Learned estimates of DFT results for materials that may not exist.

Formula; Functional; Remark; Predicted Tauc gap [eV]
amorphous Al2O3–TiO2–SiO2–ZnO (47.1 mol% Al2O3, 27.9 mol% TiO2, 17.6 mol% SiO2, 7.4 mol% ZnO); ML-r²SCAN with HSE06's shift; "a learned potential made the glass; this method failed a lab check"; 4.42
amorphous Hf0.72Si0.28O1.61N0.26; ML-r²SCAN with HSE06's shift; "a learned potential made the glass; this method failed a lab check"; 4.52
amorphous HfO2–Al2O3–Ta2O5–ZrO2 (81.4 mol% HfO2, 6.8 mol% Al2O3, 6.2 mol% Ta2O5, 5.6 mol% ZrO2); ML-r²SCAN with HSE06's shift; "a learned potential made the glass; this method failed a lab check"; 5.10
amorphous SiO2–B2O3–ZrO2 (69.6 mol% SiO2, 24.2 mol% B2O3, 6.2 mol% ZrO2); ML-r²SCAN with HSE06's shift; "a learned potential made the glass; this method failed a lab check"; 6.55